## Mo2S3 contact on ZnS(110)
ML-r²SCAN with HSE06 band edges results
remark: this method failed a lab check
n-type Schottky barrier: 1.77 eV

## Sr4As2O(001) (I4/mmm)/PbBi2S4(001) (Pnma) interface
ML-r²SCAN+rVV10 with HSE06 band edges results
VBM of the film relative to the substrate: 1.04 eV

## C13H14N2O in P21/m, interstitial O
ML-r²SCAN+rVV10 with HSE06 band edges results
remark: further charges may be stable
(-/0) charge transition level above the VBM: 2.88 eV

## chalcopyrite MgGeP2, boron replacing germanium (B_Ge)
an ML model of the study of a defect (r²SCAN, against HSE06's band edges) results
remark: further charges may be stable
defect formation energy at mid-gap under the most favorable growth conditions: 1.50 eV